Surrogate-model predictions

The H_i defect and the La-on-Si substitution on neighbouring sites in 4H-SiC [P63mc] was studied in ML-HSE06, where its complex binding energy, La_Si(+1) + H_i(+1) → La_Si–H_i(+2) equals 0.87 eV.